Estimates, from a fitted model

For each compound: ML-estimated a-axis lattice constant [Å]; ML-estimated formation enthalpy [eV/atom]; ML-estimated Debye temperature [K]
Mo₀.₁₉₂Rh₀.₀₀₈Nb₀.₂Ta₀.₂Ti₀.₂W₀.₂Si₂ [P6₂22] 4.798, -0.46, 620
Mn₂PtNi [P4/mmm] 3.044, -0.38, 370
CaW₀.₈₅Mo₀.₁₅O₄ [I4₁/a] 5.311, -2.76, 350
Pd₂.₆₉₆Au₀.₄₃₀₁Cu₀.₀₁₇₉Sn₀.₈₅₆ [Pm3̄m] 3.962, -0.44, 250
NbS₁.₅₅Te₀.₄₅ [R3m] 3.404, -1.05, 240
BiSc₃(RhO₃)₄ [R32] 7.86, -2.11, 440
Sr₀.₇₁Ca₀.₂₉TiO₃ [I4/mcm] 5.411, -3.46, 550
La₀.₃₄Yb₀.₆₆FeAsO [P4/nmm] 3.936, -1.84, 300
Ca₄NiO₆ [R3̄c] 9.65, -2.64, 520
Tl0.5In0.8Sn0.5Se2 [I4/mcm] 7.08, -0.52, 170
Co₁.₆₅Fe₂.₃₅N [Pm3̄m] 3.542, -0.09, 380
Lu10Al3Ru [P63/mmc] 8.93, -0.36, 220
GaNiCu4 [F-43m] 5.959, -0.13, 340
SmMn3Ge3 [I4/mmm] 5.562, -0.45, 360
La₃MgBi₅ [P6₃/mcm] 10.24, -0.90, 160
TiHoCdSi [F4̄3m] 6.45, -0.55, 310
SnPt₂ [Fd3̄m] 6.72, -0.44, 220
MnFe₄GeB₂ [I4/mcm] 5.670, -0.25, 510
Ti₆Te₇Al₁₆ [Fm3̄m] 7.86, -0.48, 340
Sr5Nd8Zn4O21 [I4/m] 7.60, -3.18, 390
Ba₅Cs₂Mo₃O₁₅ [P6₃mc] 7.80, -2.67, 240
GdGa₂Ag₂ [I4/mmm] 4.330, -0.40, 240
Mg₀.₉₄Zn₀.₀₆Ni₃C₀.₉₆ [Pm3̄m] 3.839, -0.15, 310
ScNi₃Co [Pm3̄m] 3.933, -0.35, 410